ML-HSE06 hybrid DFT predicts that MnCr2O8 (Pnnm) has a high-frequency relative permittivity of 4.71.